Source of all values: a machine-learned model estimating the named method's output, not calculations or measurements. Some random noise has been added.

The ML-r2SCAN+rVV10 result for the interfacial work of separation (both surfaces relaxed, impurity retained by the one that binds it more strongly) of the Ag(111)/ZrN(001) stack with 1 ML of nitrogen between the layers (remark: this method has passed no lab check, and failed one on pairs that react) is 0.6 J/m^2.
In ML-HSE06 hybrid DFT, the binding energy of the complex (positive means attraction) for neutral pair from neutral constituents associated with sulfur substituting for nitrogen next to manganese in an interstitial position in wurtzite AlN is 0.71 eV.
For the association energy (neutral defects, > 0 is attractive) for the Ag-Ga pair (Ag_i–Ga_Si) in zincblende Si0.5Ge0.5 (F-43m, alloy in an ordered configuration), the ML-HSE06 hybrid DFT value is about 1.3 eV.
With the ML-HSE06 hybrid DFT functional, the E_bind (neutral pair from neutral constituents, positive means attraction) for Se incorporated on the O sublattice next to Sr incorporated on the Zn sublattice in zinc oxide ZnO works out to 0.0 eV.
ML-r2SCAN+rVV10 predicts the work of separation for an overlayer of Co(0001) on quartz-type SiO2(0001) with 3.2 atoms of fluorine per square nanometre at the buried interface (remark: this method failed a lab check: a work of adhesion's change between two substrates) to be 0.4 J/m^2.
In the ML-HSE06 hybrid DFT description of the complex formed by F replacing N and a S interstitial (F_N–S_i) in BN (F-43m), the binding energy Eb (neutral pair from neutral constituents, isolated defects minus complex) is 5.6 eV.
The ML-HSE06 hybrid DFT number for the pair binding energy for neutral pair from neutral constituents (positive if bound) of an In–Ge defect pair (InSi–GeSi) in Si is about -0.17 eV.
Property: work of separation (relaxed, with the impurity staying on whichever surface gives the lower energy); system: Au(001) deposited over chlorine at a dose of 7.5e14 cm^-2 on Si-terminated CoSi(111) (remark: this method has passed no lab check, and failed one on pairs that react); ML-r2SCAN+rVV10 value: 0.4 J/m^2.
Going by ML-r2SCAN+rVV10, the relaxed work of separation for the Mg(0001)/Mo2C(111) interface with aluminum at a dose of 1.3e15 cm^-2 (remark: this method has passed no lab check, and failed one on pairs that react) should be about 2.0 J/m^2.
Checked the ML-r2SCAN meta-GGA dopant segregation energy (positive if the dopant prefers the semiconductor interior to every interface site) for interstitial boron at the buried interface of Yb-covered Si(111) (remark: an idealized interface) and got -3.5 eV.
Q: What is the ML-r2SCAN+rVV10 work of adhesion (energy per area to part the interface into relaxed surfaces, leaving the impurity where the energy is lower) for the Ag(001)/MoO2(100) interface after the addition of hydrogen at a coverage of 0.85 ML (remark: this method has passed no lab check, and failed one on pairs that react)? A: 1.1 J/m^2.
The predicted best-site segregation energy (interface minus semiconductor interior) for the aluminum-on-Ge substitution at the boundary between Ge(111) and a film of C49-TiSi2 (remark: an idealized interface), using ML-r2SCAN meta-GGA, is -1.0 eV.
Our ML-r2SCAN+rVV10 estimate of the relaxed work of separation for an overlayer of Sn(100) on Nb2O5(111) with fluorine at a dose of 5.0e14 cm^-2 at the buried interface (remark: this method failed a lab check: a work of adhesion's change between two substrates) is about 0.9 J/m^2.
Within ML-HSE06 hybrid DFT, the E_bind (neutral defects, isolated defects minus complex) for a Nb–Ti defect pair (Nb_i–Ti_i) in 4H-SiC comes to 2.7 eV.
Within ML-HSE06 hybrid DFT, the binding energy Eb (neutral pair from neutral constituents, positive if bound) for Al on Si's site next to Be on Si's site in diamond cubic Si (Fd-3m) comes to about 0.13 eV.
Entry for interstitial lithium bound to a cluster of four P substituted next to a vacancy in silicon (Si): ML-HSE06 hybrid DFT incremental binding energy (separate cluster and interstitial minus the combined complex, all neutral) = about 2.41 eV.
ML-r2SCAN meta-GGA puts the dopant segregation energy (positive if the dopant prefers the semiconductor interior to every interface site) for the AuAl2/Si(001) interface with interstitial carbon (remark: an idealized interface) at -2.0 eV.
